Output of a DFT surrogate for possibly hypothetical materials.

When ScO2 (C2/m, No. 12) is calculated with ML-r²SCAN, the static ε_r is 13. We ran ML-r²SCAN on AlV3O9 (C2/c) and found that its static ε_r is 9. We ran ML-HSE06 on KClO4 (I41/a, No. 88) and found that its static ε_r is 5.3. We ran ML-r2SCAN+rVV10 on CdIn2Se4 (I-42m) and found that its static ε_r is 10. We ran ML-r²SCAN on BaSr2Si3F18 (P-4, No. 81) and found that its static ε_r is 6.4. We ran ML-r²SCAN on Ba2YFe3O8 (P4/mmm, No. 123) and found that its static ε_r is 25. We ran ML-r2SCAN and r2SCAN+rVV10 on InSnSe3 (R-3, No. 148) and found that its static ε_r is 16. When Bi6FeTi4O18 (Fmm2, No. 42) is calculated with ML-r2SCAN+U, with HSE06's ε∞, the static ε_r is 66.